Machine-learning estimates, not calculations

| compound | method | remark | interfacial work of separation [J m-2] |
|---|---|---|---|
| Ru(0001) on PbWO4(001) (scheelite structure) | ML-estimated r2SCAN+rVV10 | this method failed a lab check: a work of adhesion's change between two substrates | 1.25 |
| Pnma Ni2Si(100) on Fm-3m YH2(110) | ML-estimated r2SCAN+rVV10 | - | 2.71 |
| Cmcm Pd₃S(110) deposited on P6₃/mmc Cd(0001) | ML-estimated r2SCAN+rVV10 | - | 2.24 |
| Pm3̄m YPd₃(111) deposited on P4/mmm TaRu(101) | ML-estimated r2SCAN+rVV10 | - | 3.67 |
| Fm3̄m TiC(100) deposited on P4₂/mnm MgTa₂O₆(100) | ML-estimated r2SCAN+rVV10 | this method failed a lab check: work of separation | 1.3 |
| Pm3̄m TmAu(100) deposited on P4₂/mnm RuO₂(100) | ML-estimated r2SCAN+rVV10 | - | 4.65 |
| Fm3̄m Al(110) deposited on P6₃/mmc LiO(112̄0) | ML-estimated r2SCAN+rVV10 | this method failed a lab check: work of separation | 5.55 |
| F4̄3m GaAs(110) deposited on Cmce BaB₂Se₆(001) | ML-estimated r2SCAN+rVV10 | - | 0.27 |
| I4/mcm W₅Si₃(110) deposited on P6₃/mmc PdTe(101̄0) | ML-estimated r2SCAN+rVV10 | - | 2.64 |
| Co(0001) on W-ended WC(0001) (tungsten carbide structure) | ML-estimated r2SCAN+rVV10 | this method has passed no lab check, and failed one on pairs that react | 5.42 |
| Ce(111) on LiNbO3(11−20) (lithium niobate structure) | ML-estimated r2SCAN+rVV10 | this method failed a lab check: a work of adhesion's change between two substrates | 2.02 |
| Fm3̄m ZrN(100) deposited on Pnma Sr₂Sn(100) | ML-estimated r2SCAN+rVV10 | this method failed a lab check: work of separation | 0.85 |
| Pnma Ir3Si4(100) on Fm-3m MgO(100) | ML-estimated r2SCAN+rVV10 | this method failed a lab check: work of separation | 1.03 |
| P6/mmm YGa₂(0001) deposited on P4/mmm FePt(101) | ML-estimated r2SCAN+rVV10 | - | 3.29 |
| Pnma HfSi(110) deposited on Pnma Ba₃GeO(010) | ML-estimated r2SCAN+rVV10 | this method failed a lab check: work of separation | 1.57 |
| P6/mmm HfB2(10-11) on Pmmn TaNi3(100) | ML-estimated r2SCAN+rVV10 | - | 4.38 |